Properties predicted by machine learning for known or invented materials (not simulated directly)

| Crystal | Space group | Method | Result |
|---|---|---|---|
| CaBe₂Cd₂S₅ | I4̄ | ML-r2SCAN, quasi-harmonic to first order | mean linear thermal expansion at 300 K by r2SCAN 6.2 10⁻⁶/K |
| Y₂MoO₆ | C2 | ML-r2SCAN, quasi-harmonic to first order | mean linear thermal expansion at 300 K by r2SCAN 9.8 10⁻⁶/K |
| NdMg₇C₁₃N₂₃ | Cmmm | ML-r²SCAN | mean linear thermal expansion at 300 K 9.5 ppm/K |
| GaVSe₂O₈ | P2₁/c | ML-r2SCAN, quasi-harmonic to first order | mean linear thermal expansion at 300 K by r2SCAN 13.0 10⁻⁶/K |
| Hf3ZrO6 | Cmc21 | ML-r²SCAN | mean linear thermal expansion at 300 K 6.9 ppm/K |
| V4Co7Ge6 | Im-3m | ML-r²SCAN | mean linear thermal expansion at 300 K 11.2 ppm/K |
| ScCoSb | P4/mmm | ML-r2SCAN, quasi-harmonic to first order | mean linear thermal expansion at 300 K by r2SCAN 11.5 10⁻⁶/K |
| Sr₄SiSe₂ | Pnma | ML-r²SCAN | mean linear thermal expansion at 300 K 15.4 ppm/K |
| MnFe₃ | Pm3̄m | ML-r²SCAN | mean linear thermal expansion at 300 K 13.3 ppm/K |
| Cr₂Ir₃Al₉ | C2/c | ML-r2SCAN, quasi-harmonic to first order | mean linear thermal expansion at 300 K by r2SCAN 8.7 10⁻⁶/K |
| CoAuSi₂ | P6̄m2 | ML-r2SCAN, quasi-harmonic to first order | mean linear thermal expansion at 300 K by r2SCAN 10.6 10⁻⁶/K |
| CuCo₇ | Im3̄m | ML-r2SCAN, quasi-harmonic to first order | mean linear thermal expansion at 300 K by r2SCAN 10.4 10⁻⁶/K |